Estimated by a model fitted to DFT

{"formula": "monoclinic HfO2", "sg": "P21/c", "case": "interstitial N atom as a nearest neighbour of K at an interstitial site", "xc": "estimated HSE06", "binding energy in the neutral charge state [eV]": 3.6}